ML estimates (not first-principles results).

| Crystal | Method | Remark | Valence offset (film less substrate) [eV] |
|---|---|---|---|
| trigonal CdAs$_2$O$_6$(10$\bar{1}$0)/monoclinic ScNbO$_4$(11$\bar{1}$) junction | ML-r2SCAN+rVV10 with HSE06 band edges | - | -0.79 |
| hexagonal MoTe$_2$(0001)/cubic ScNiSb(110) junction | ML-r2SCAN+rVV10 with HSE06 band edges | - | -0.81 |
| cubic Rb$_2$S(111)/rhombohedral RbPrSe$_2$(10$\bar{1}$4) junction, coincidence cell 3 | ML-r2SCAN+rVV10 with HSE06 band edges | 4f levels left out | -0.04 |
| trigonal Er$_2$O$_2$Se(0001)/orthorhombic Ca$_2$SnO$_4$(010) junction | ML-r2SCAN+rVV10 with HSE06 band edges | 4f levels left out | 2.38 |
| Pnma YAlO3(100) on Fm-3m HfO2(110) | ML-r2SCAN+rVV10 with HSE06 band edges | - | -1.11 |
| cubic RuTe$_2$(111)/cubic BaF$_2$(111) junction | ML-r2SCAN+rVV10 with HSE06 band edges | - | 3.73 |
| tetragonal BaTiO$_3$(100)/orthorhombic Ba$_3$GeO(010) junction | ML-r2SCAN+rVV10 with HSE06 band edges | - | -3.23 |
| rhombohedral KPrO$_2$(0001)/rhombohedral RbDyO$_2$(0001) junction | ML-r2SCAN+rVV10 with HSE06 band edges | 4f levels left out | 0.07 |
| Fm-3m NaCl(100) on P63/m Ba4Ta2O9(0001) | ML-r2SCAN+rVV10 with HSE06 band edges | - | -1.88 |
| cubic Na$_2$O(110)/tetragonal CdZnTe$_2$(100) [zincblende (110)] junction | ML-r2SCAN+rVV10 with HSE06 band edges | - | -1.77 |
| cubic Cu$_2$O(111)/trigonal Ho$_2$O$_2$Se(0001) junction | ML-r2SCAN+rVV10 with HSE06 band edges | 4f levels left out | 0.06 |
| orthorhombic SrCO$_3$(100)/tetragonal CuGaSe$_2$(110) junction, coincidence cell 2 | ML-r2SCAN+rVV10 with HSE06 band edges | - | -3.05 |
| tetragonal Cu$_2$ZnSiTe$_4$(001)/orthorhombic SiS$_2$(100) junction | ML-r2SCAN+rVV10 with HSE06 band edges | - | 2.91 |
| P3121 GaPO4(0001) on Pnma Ca2Si(001) | ML-r2SCAN+rVV10 with HSE06 band edges | - | -5.14 |
| tetragonal InGaSb$_2$(100) [zincblende (110)]/tetragonal CdSnP$_2$(101) junction | ML-r2SCAN+rVV10 with HSE06 band edges | - | 0.65 |
| orthorhombic Bi$_2$Al$_4$O$_9$(100)/tetragonal Ba$_2$OTe(001) junction | ML-r2SCAN+rVV10 with HSE06 band edges | - | -1.32 |